Approximate values from a learned model for materials that may not exist (not simulated directly)

Fe(110) on V-ended VB2(0001) (aluminium diboride structure)
functional: ML-r2SCAN+rVV10
remark: this method failed a lab check
work of separation: 5.34 J/m²

ZnSeTe (Te fraction 0.4375)/Al0.3125Ga0.6875As0.6875Sb0.3125 heterojunction, coherently strained to (001)-oriented InP
functional: ML-HSE06+SOC
remark: this method failed a lab check
hole barrier from the first layer into the second: -0.63 eV

Na3Mg4 (Immm), (103) surface plane
functional: ML-r2SCAN+rVV10
surface energy: 0.48 J/m2

amorphous silicon zinc oxide (Zn/(Si+Zn) = 0.27)
functional: ML-r2SCAN+rVV10
remark: a learned potential made the glass
formation energy: -2.66 eV/atom

CaB2C2 (Pbam)
functional: ML-HSE06
formation energy: -0.34 eV/atom

MgPd3Te6 (P-31m), (10-10) surface plane
functional: ML-r2SCAN
surface energy: 0.36 J/m2

Ca2TiSe4 (Pbca), I_Se defect
functional: ML-HSE06
remark: further charges may be stable
transition level above valence band (+1/0): 1.28 eV

amorphous tin germanium lanthanum oxide (Ge/(Sn+Ge+La) = 0.28, La/(Sn+Ge+La) = 0.21)
functional: ML-r2SCAN+rVV10
remark: a learned potential made the glass
formation energy: -2.13 eV/atom

film of hexagonal HfB2(0001) on monoclinic CaGa4O7(100)
functional: ML-r2SCAN+rVV10 with HSE06 band edges
remark: this method failed a lab check
electron barrier: 0.43 eV

C15 YRh2(111) on an orthorhombic Ca2Sn(001) substrate
functional: ML-r2SCAN+rVV10
remark: this method failed a lab check
work of separation: 2.30 J/m²

bilayer MoNCl3
functional: ML-r2SCAN+rVV10
remark: this method failed a lab check
work of separation: 0.161 J/m²

single-layer SnSe in contact with Ta2Se
functional: ML-r2SCAN+rVV10 with HSE06 band edges
remark: this method failed a lab check
electron barrier: 0.63 eV

amorphous zirconium phosphorus boron oxide (Zr0.81P0.15B0.04O2.055)
functional: ML-r2SCAN with HSE06's shift
remark: a learned potential made the glass; this method failed a lab check
estimated Tauc gap: 5.20 eV

YTmNi2O6 (P-6m2)
functional: ML-HSE06
remark: 4f levels left out
estimated band gap: 0.07 eV

SrC2S2O6F6 (C2/c)
functional: ML-HSE06
estimated band gap: 8.46 eV

amorphous Dy0.8Y0.2O1.29N0.14/Si interface
functional: ML-r2SCAN with hybrid band edges
remark: a learned potential made the glass; this method failed a lab check; 4f levels left out
electron barrier: 1.42 eV